Estimated by a model fitted to DFT

Compound	Symmetry	Case	Theory	Remark	Result
monoclinic gallium(III) oxide	-	C on the Ga site paired with Fe on the Ga site	estimated DFT-HSE06	shallow levels aren't counted	Ec − ε(+/0) 1 eV
monoclinic hafnia	P21/c	P on the O site paired with a vacant Hf site	estimated DFT-HSE06	shallow levels aren't counted	Ec − ε(3+/+) 2.91 eV